Surrogate-model predictions for possibly hypothetical materials (not calculations)

Calculations on calcium diffusing interstitially in Ca16In17N34 (F-43m, cubic) (path: the easiest) with ML-r2SCAN on a learned potential's paths yield a migration energy ΔE_m of 1.1 eV.

With ML-r2SCAN on a learned potential's paths, we obtain for Nb migration by the vacancy mechanism in Nb3Al (Pm-3n) (path: the easiest) a migration energy ΔE_m of 0.4 eV.

With ML-r2SCAN on a learned potential's paths, we obtain for O migration by the vacancy mechanism in Ca3LaO4 (I4132) (path: the easiest) a migration energy ΔE_m of 2.1 eV.

Calculations on Va_V migration in CaV2O4 (P1, triclinic) (ion charge: 2, path: the easiest) with ML-HSE06 on a learned potential's paths yield a migration energy ΔE_m of 1.3 eV.

With ML-HSE06 on a learned potential's paths, we obtain for Va_Te migration in Cr5Te8 (P-4c2, tetragonal) (ion charge: -2, path: the easiest) a migration energy ΔE_m of 0.9 eV.

With ML-r2SCAN on a learned potential's paths, we obtain for Va_N migration in YTiN (Pmmn, orthorhombic) (path: the easiest) a migration energy ΔE_m of 2.5 eV.

Calculations on O migration by the vacancy mechanism in YCo3O6 (C2/m) (charge: -2, path: the easiest) with ML-r2SCAN on a learned potential's paths yield a migration energy ΔE_m of 1.7 eV.

With ML-r2SCAN on a learned potential's paths, we obtain for selenium diffusing interstitially in HgZn7Se8 (F-43m, cubic) (path: the easiest) a migration energy ΔE_m of 0.3 eV.

Calculations on Va_As migration in VAs2 (vanadium diarsenide) (C2/m, monoclinic) (path: the easiest) with ML-r2SCAN+rVV10 on a learned potential's paths yield a migration energy ΔE_m of 0.7 eV.

Calculations on Va_Au migration in PdAu3Zn (P-1, triclinic) (path: the easiest) with ML-r2SCAN on a learned potential's paths yield a migration energy ΔE_m of 0.6 eV.

With ML-HSE06 on a learned potential's paths, we obtain for Ni migration by the interstitial mechanism in NiGa4O7 (C2/c) (charge: 2, path: the easiest) a migration energy ΔE_m of 1.1 eV.

With ML-HSE06 on a learned potential's paths, we obtain for O migration by the vacancy mechanism in Bi3GaO6 (Cmc21) (charge: -2, path: the easiest) a migration energy ΔE_m of 0.6 eV.